Estimated by a model fitted to DFT

With ML-estimated r2SCAN+rVV10, we obtain for hexagonal Zn(0001) on a tetragonal Ag₂BaGeS₄(001) substrate (remark: this method failed a lab check: work of separation) a work of separation of 0.57 J/m².
Calculations on orthorhombic Mo₂C(010) on a monoclinic MgV₂O₆(001) substrate with ML-estimated r2SCAN+rVV10 (remark: this method failed a lab check: work of separation) yield a work of separation of 1.98 J/m².